Estimates, from a fitted model

For each compound: ML-estimated formation enthalpy [eV/atom]; ML-estimated total thermal conductivity [W/(m K)]; ML-estimated volume per atom [Å³]; ML-estimated bulk modulus [GPa]; ML-estimated maximum zone-centre phonon frequency [THz]
HfPt2Ge [Fm-3m]: -0.92 6.5 16.25 195 5.52
Ti2WO6: -2.83 4.7 10.69 226 23.1
TiIr0.03Co1.97Ge: -0.59 18 12.42 190 8.19
LaO2: -3.27 6.0 14.99 146 20.7
Ti23Ge6: -0.41 10 16.65 119 9.39
Cd2Si: 0.02 7.4 21.9 63 6.22
AuS: -0.04 4.1 21.0 34.7 10.4
NbI3 [Pmmn]: -0.64 1.2 33.5 17.8 7.38
CsFe3F7: -2.62 1.6 14.71 60 16.1
CdMo2O6Rb2: -1.94 2.5 15.29 84 22.7
AsF3: -2.19 1.3 16.48 9.1 20.6
AlS: -1.22 12 20.9 31.9 14.3
BaRh: -0.25 9 29.7 42.6 7.54
Ga0.5Ge0.5: -0.01 16 21.0 59 7.64
MnSnS3: -0.73 1.8 21.0 42.2 10.2
PRh: -0.71 15 13.83 192 13.2
Sr2GeB2O7: -2.90 3.3 11.62 113 36.3
Li3VSe4: -1.03 2.1 25.7 14.2 13.2
SrHg2TeS2: -0.87 0.42 27.4 42.1 8.83
In7Ag10: -0.06 54 19.76 73 5.09
KBaMgF5: -3.78 1.7 15.48 48.6 15.8
FeLu2O4: -3.16 3.8 13.14 151 19.9
Ba5Pt3: -0.70 4.5 37.0 26.2 3.59
VCl5: -1.08 1.3 26.2 9.5 15.5
TiPb3: -0.08 9 25.3 56 4.46
Sr3PbS4O15: -2.21 1.4 13.23 59 34.5
SbBrO: -1.13 1.5 22.5 25.0 16.6
YBrO: -3.31 3.9 20.2 42.9 15.8
MoF2 [Cmce]: -2.20 4.0 13.89 56 15.7
NdMn2: -0.04 3.5 19.20 63 7.20
Cd5SrO6 [C2/m]: -1.62 3.1 13.62 131 13.2
Tm4CO4: -3.15 3.0 14.47 138 19.5